A fitted model's guesses for materials that may not exist.

Calculations on orthorhombic SrYIn4Ga2Si2S2 in Pmmn, No. 59 with ML-r2SCAN yield a shear modulus of 34 GPa.
With ML-r2SCAN, we obtain for orthorhombic SrZr2O5 in Pnma, No. 62 a shear modulus of 57 GPa.
Calculations on tetragonal InB2N2 in P4/mbm, No. 127 with ML-r2SCAN yield a shear modulus of 51 GPa.
With ML-r2SCAN+rVV10, we obtain for monoclinic AgHf2Se4 in P2/c, No. 13 a shear modulus of 23 GPa.